Compound; Space group; Theory; Modulus of rigidity [GPa]
Rb2BiPuO6; Fm-3m; ML-r2SCAN+U; 55
AgV2O5; Pnma; ML-r2SCAN+U; 28.0